Estimates from a network trained on simulations for possibly hypothetical materials (not calculations):

With ML-r2SCAN, we obtain for orthorhombic AuTa6W5 in Immm a reflectance at 633 nm of 59.4 %. With ML-r2SCAN, we obtain for NbPd12Zn3 in P4/mmm a reflectance at 633 nm of 65.2 %. Calculations on tetragonal BaSb4O6 in P4/mmm with ML-r2SCAN yield a reflectance at 633 nm of 19.3 %. With ML-r2SCAN, we obtain for orthorhombic AgAu2Zn5 in Immm a reflectance at 633 nm of 74.7 %. With ML-r2SCAN, we obtain for Er21Tl35BiPb2 in F-43m a reflectance at 633 nm of 63.7 %. Calculations on rhombohedral In2Sb in R-3m with ML-r2SCAN yield a reflectance at 633 nm of 72.2 %. With ML-r2SCAN, we obtain for tetragonal Sm9Zn4 in I4/m a reflectance at 633 nm of 57.6 %. With ML-r2SCAN, we obtain for monoclinic LaZrPtNi in P2/m a reflectance at 633 nm of 54.6 %. With ML-r2SCAN, we obtain for tetragonal Nb3Ta2 in P4/mbm a reflectance at 633 nm of 52.5 %. Calculations on orthorhombic MoPtSi in Pnma with ML-r2SCAN yield a reflectance at 633 nm of 52.9 %. Calculations on monoclinic CaAuIn4 in P2_1/m with ML-r2SCAN yield a reflectance at 633 nm of 73.2 %. Calculations on tetragonal Nb2RhGa in P4/mmm with ML-r2SCAN yield a reflectance at 633 nm of 59.8 %. With ML-r2SCAN, we obtain for tetragonal Rh5IrPt4 in I4/mmm a reflectance at 633 nm of 80.8 %. Calculations on Ba3Mg7In4 in C2/m with ML-r2SCAN yield a reflectance at 633 nm of 59.0 %. Calculations on CaLa2YAs4 in P2/m with ML-r2SCAN+rVV10 yield a reflectance at 633 nm of 29.1 %. Calculations on tetragonal Pd5La4Zn in P4/mmm with ML-r2SCAN yield a reflectance at 633 nm of 50.5 %.